{"compound": "orthorhombic K2PdICl3", "space_group": "Amm2", "method": "ML-r²SCAN + spin-orbit coupling", "valence-band spin-splitting coefficient α [eV Å]": 0.0749}